ML-HSE predicts that tellurium-site lead (Pb_{Te}) in orthorhombic Rb₂Te₃ (Pnma, no. 62) (remark: further charges may be stable) has a (0/−) level relative to the valence band maximum of 1.06 eV. ML-r2SCAN with HSE06 band edges gives a silver-on-indium antisite defect (Ag_{In}) in triclinic Ag₆Al₃In₃S₈Te₄ (P1, no. 1) (remark: further charges may be stable) a (0/−) level relative to the valence band maximum of 0.47 eV. ML-r2SCAN with HSE06 band edges gives ruthenium-site actinium (Ac_{Ru}) in orthorhombic ordered Sn₀.₄Ge₀.₆Ru₂O₆ (P2₁2₁2₁, no. 19) (remark: further charges may be stable) a (0/−) level relative to the valence band maximum of 0.74 eV. ML-DD-RSH-CAM predicts that zinc-site aluminum (Al_{Zn}) in cubic ordered Cd₀.₇₅Zn₀.₂₅Te (P4̄3m, no. 215) (remark: further charges may be stable) has a (0/−) level relative to the valence band maximum of 2.30 eV. ML-HSE predicts that actinium-site magnesium (Mg_{Ac}) in monoclinic Ac₂O₂Te (C2/m, no. 12) (remark: further charges may be stable) has a (0/−) level relative to the valence band maximum of 0.16 eV. ML-r2SCAN with HSE06 band edges predicts that In on Ge's site in Ru2Ge3 (Pbcn) (remark: further charges may be stable) has a (0/−) level relative to the valence band maximum of 0.00 eV. ML-r2SCAN with HSE06 band edges predicts that gallium-site praseodymium (Pr_{Ga}) in tetragonal Ag₂BGaS₄ (I4̄, no. 82) (remark: further charges may be stable; 4f levels left out) has a (0/−) level relative to the valence band maximum of 2.59 eV. ML-r2SCAN+rVV10 with HSE06 band edges gives P on Se's site in CdAlPSe (R3m) (remark: further charges may be stable) a (0/−) level relative to the valence band maximum of 0.63 eV. ML-HSE predicts that a copper-on-calcium antisite defect (Cu_{Ca}) in orthorhombic CaCu₂Se₂ (Pnma, no. 62) (remark: further charges may be stable) has a (0/−) level relative to the valence band maximum of 0.00 eV. ML-HSE gives selenium-site fluorine (F_{Se}) in orthorhombic Se₃Y₂ (Fddd, no. 70) (remark: further charges may be stable) a (0/−) level relative to the valence band maximum of 2.36 eV. ML-r2SCAN with HSE06 band edges gives interstitial Bi in CuSi6BiS11 (I-42d) (remark: further charges may be stable) a (0/−) level relative to the valence band maximum of 2.11 eV. ML-r2SCAN with HSE06 band edges gives oxygen-site nitrogen (N_{O}) in trigonal GaGeO₃ (P3̄1m, no. 162) (remark: further charges may be stable) a (0/−) level relative to the valence band maximum of 2.09 eV. ML-HSE gives Zn vacancy in Zn2TeS (R3m) (remark: further charges may be stable) a (0/−) level relative to the valence band maximum of 0.10 eV. ML-DD-RSH-CAM gives N on S's site in HfS3 (P21/m) (remark: further charges may be stable) a (0/−) level relative to the valence band maximum of 1.45 eV. ML-HSE predicts that a copper vacancy (V_{Cu}) in monoclinic ordered CuAl₀.₅Ga₀.₅TeSe (C2, no. 5) (remark: further charges may be stable) has a (0/−) level relative to the valence band maximum of 0.04 eV. ML-r2SCAN with HSE06 band edges predicts that scandium-site vanadium in cubic NSc (Fm3̄m, no. 225) (remark: further charges may be stable) has a (0/−) level relative to the valence band maximum of 0.97 eV. ML-r2SCAN+rVV10 with HSE06 band edges predicts that arsenic-site selenium (Se_{As}) in monoclinic AsSi (C2/m, no. 12) (remark: further charges may be stable) has a (0/−) level relative to the valence band maximum of 1.34 eV. ML-r2SCAN+rVV10 with HSE06 band edges gives C on As's site in K3Ag3As2 (R-3m) (remark: further charges may be stable) a (0/−) level relative to the valence band maximum of 1.04 eV. ML-DD-RSH-CAM gives a vanadium-on-niobium antisite defect in triclinic NbO₆SrV (P1̄, no. 2) (remark: further charges may be stable) a (0/−) level relative to the valence band maximum of 3.44 eV. ML-DD-RSH-CAM gives silicon-site boron (B_{Si}) in tetragonal AgCuSiTe₄Zn (I4̄, no. 82) (remark: further charges may be stable) a (0/−) level relative to the valence band maximum of 0.07 eV. ML-r2SCAN with HSE06 band edges predicts that magnesium-site promethium (Pm_{Mg}) in tetragonal BeMgP₄Si₂ (I4̄, no. 82) (remark: further charges may be stable; 4f levels left out) has a (0/−) level relative to the valence band maximum of 2.10 eV. ML-DD-RSH-CAM gives radium-site tantalum (Ta_{Ra}) in monoclinic Mo₂O₉RaTe (P2₁, no. 4) (remark: further charges may be stable) a (0/−) level relative to the valence band maximum of 4.43 eV. ML-r²SCAN predicts that a hydrogen interstitial (Hᵢ) in c-BN (remark: further charges may be stable) has a (0/−) level relative to the valence band maximum of 4.01 eV. ML-r2SCAN with HSE06 band edges predicts that interstitial N in GaSiCN (Pmm2) (remark: further charges may be stable) has a (0/−) level relative to the valence band maximum of 1.75 eV.